Estimates, from a fitted model

# ML-estimated lattice constant a [Å]; ML-estimated Debye temperature [K]; ML-estimated melting temperature T_m [kelvin]
CsBS2 [R-3c, rhombohedral] 13.10, 143, 810
CeB2 [I41/amd] 3.849, 542, 2500
Mg3LiO [Pm-3m] 4.176, 561, 1200
Cs3TmCr3O12 [R3c, rhombohedral] 9.07, 220, 1100
GdNi4P12 [Im-3] 8.34, 520, 1400
LaAl0.08Ni4.92 [P6/mmm, hexagonal] 5.054, 365, 1600
Zr0.77Ga0.23O [Fm-3m] 6.200, 453, 2100
Ti0.25Sn0.75O2 [P42/mnm, tetragonal] 4.722, 594, 1900
Pr2V2Pb [P4/mbm, tetragonal] 8.26, 209, 1400
SmCd3Ga7 [R-3c, rhombohedral] 9.25, 257, 820
Ti2Al0.15Cu0.85N [P63/mmc, hexagonal] 3.770, 517, 1800
Dion–Jacobson layered perovskite CsLaTa2O7 4.119, 334, 1900
GdPdLi [P-62m, hexagonal] 6.98, 196, 1100
La3VI3 [I4132, cubic] 13.03, 155, 1200
PrNb2C2 [P4/mbm] 5.005, 419, 2400
ErSnRu [P-62m, hexagonal] 7.60, 272, 1800
GdAgSn [P63mc, hexagonal] 4.677, 253, 1600
Co3Sn1.31In0.69S2 [R-3m] 5.281, 343, 1200
GaH4NF4 [P42/mbc, tetragonal] 5.709, 420, 620
Mn0.89Zn0.11In2O4 [I41/a] 9.27, 404, 1900
Rb2PtC1.8N0.2 [P-3m1, trigonal] 5.971, 193, 1100
La3Ge16Rh4 [I4/mmm, tetragonal] 5.513, 305, 1300
MnRu0.03Ti1.97Si [Fm-3m, cubic] 6.135, 499, 1900
CaTlF3 [Pm-3m] 4.398, 269, 1100
SrAlPO [P63mc] 4.120, 432, 1900
HfSbPt [F-43m, cubic] 6.49, 230, 1900
DyAl3F12 [P3112] 7.12, 502, 1100
LiMnF6 [R-3, rhombohedral] 5.027, 357, 620
MgPt1.25Sb0.98Ga0.02 [F-43m, cubic] 6.99, 241, 1500
CdPtCl6 [R-3] 6.79, 184, 680
Ce2Pd2Sb [P4/mbm, tetragonal] 7.44, 195, 1600
Ti2Ru21B6 [Fm-3m] 9.20, 435, 2000